Calculated results with some random noise added

approximate HSE06 run on alpha-SnO (P4/nmm), single Y atom replacing Sn and the V_O defect side by side (remark: Y_Sn–v_O(+1) has rearranged away from the named sites) finished: E_B (neutral) = 0.09 eV
approximate HSE06 run on HfO2 (Pca21), first-neighbour pair formed by substitutional Ta on the Hf site and N on the O sublattice finished: binding energy (positive if they attract) (between neutral defects) = 3.42 eV
approximate HSE06 run on zinc-blende SiGe (F-43m), P_Si-V_Ge pair, an ordered alloy (remark: P_Si–v_Ge(-2) can rearrange into a lower defect; P_Si(+1) can rearrange into a lower defect; v_Ge(-3) can rearrange into a lower defect) finished: binding energy (positive if they attract) (P_Si(+1) + v_Ge(-3) → P_Si–v_Ge(-2)) = 1.1 eV
approximate HSE06 run on α-quartz SiO2 (P3221), nearest-neighbour configuration of substitutional Zr on the Si site and Ga at a site normally held by Si (remark: the host may rearrange around Ga_Si–Zr_Si(+1)) finished: binding energy (positive if they attract) (Ga_Si(+1) + Zr_Si(0) → Ga_Si–Zr_Si(+1)) = 0.72 eV
approximate HSE06 run on monoclinic ZrO2, first-neighbour pair formed by the Cl_O substitutional defect and Ta occupying one Zr site finished: pair binding energy (Cl_O(0) + Ta_Zr(0) → Cl_O–Ta_Zr(0)) = 0.8 eV
approximate HSE06 run on beta-Si3N4, B_Si-C_Si complex (remark: some electrons of B_Si–C_Si(-4) may be the host's own; B_Si–C_Si(-4) may not be converged) finished: binding energy (positive if they attract) (B_Si(-1) + C_Si(-3) → B_Si–C_Si(-4)) = -0.96 eV
approximate HSE06 run on silicon, selenium substituting for silicon next to an extra, interstitial oxygen atom finished: Fermi-level-dependent binding energy at the conduction band's bottom = 0.21 eV
approximate HSE06 run on hexagonal GaN, P_N-Sn_Ga pair finished: association energy for P_N(0) + Sn_Ga(+1) → P_N–Sn_Ga(+1) = -0.55 eV